# Properties predicted by machine learning

Calculations on the (331) surface of SnGa₂MoNb₈ (Cccm) with ML-DFT-r2SCAN yield an E_surf of 2.10 J m⁻².
Calculations on Tm₀.₇Ta₀.₃O₁.₈ on top of single-layer WSe₂ with ML-r2SCAN with hybrid band edges (remark: a learned potential made the glass; this method failed a lab check; 4f levels left out) yield a ΔE_c (Tm₀.₇Ta₀.₃O₁.₈ relative to WSe₂) of 1.93 eV.
Calculations on amorphous Hf2La2O7 on InP with ML-r2SCAN with hybrid band edges (remark: a learned potential made the glass; this method failed a lab check) yield a ΔE_c (Hf₂La₂O₇ relative to InP) of 2.66 eV.
Calculations on the (101) surface of Bi₂CoTb₅ (Pnma) with ML-DFT-r2SCAN yield an E_surf of 0.89 J m⁻².
Calculations on C6H7ClN2O3 (P21/c) with ML-GW (G0W0@r2SCAN) yield an estimated bandgap energy of 4.85 eV.
Calculations on SnGaNb₃ZrSrO₁₄ (P-1) with ML-HSE06, on the structure from r2SCANh yield a high-frequency dielectric constant (HSE06) of 4.02.
With ML-DFT-r2SCAN, we obtain for ZnY2F8 (C2/m) (at 300 K) a κ_lat without phonon-isotope scattering of 3.04 W/(m K).
With ML-r2SCAN with HSE06 band edges, we obtain for N on O's site in Mg3Nb6O11 (P-3m1) (remark: further charges may be stable) a (0/−) acceptor level above the valence band of 0.43 eV.
With ML-r2SCAN+rVV10, we obtain for the P4₂/mnm ZnF₂(101)/P2₁/c La₂Si₂O₇(001) interface (remark: this method failed a lab check) a work of separation of 1.35 J m⁻².
With ML-DFT-r2SCAN, we obtain for the interface between Ti₃SiC₂ and 3C-SiC(110) an interfacial energy of 1.10 J m⁻².
Calculations on the (011) surface of WS₃ (P2₁2₁2₁) with ML-DFT-r2SCAN yield an ionization potential of 5.74 eV.
With ML-r2SCAN+rVV10, we obtain for a-Si₀.₄₇Y₀.₃Na₀.₂₃OxNy (N/(N+O) = 0.5) (remark: a learned potential made the glass) a formation energy of -2.22 eV atom⁻¹.